Properties predicted by machine learning for materials that may not exist

With ML-r²SCAN+rVV10, we obtain for cubic RbCl(100) deposited on eulytite-type Bi₄Ge₃O₁₂(110) (remark: this method failed a lab check) a work of separation of 0.41 J/m².
Calculations on hexagonal Ti(0001) deposited on hexagonal BeO(10-10) with ML-r²SCAN+rVV10 (remark: this method failed a lab check) yield a work of separation of 1.64 J/m².